Surrogate-model predictions for real and hypothetical materials.

Formula	Space group	Functional	Mean electron mass [m_e]
Sb1 Sc1 Se3	No. 15	ML-r2SCAN+rVV10	0.6
Br4 Cu1 Na2	No. 12	ML-r2SCAN+U+rVV10	13
MnSO3·2H2O	No. 14	ML-r2SCAN+U	7
Cu3 O14 Rb2 Se2 V1	No. 15	ML-DFT-r2SCAN	7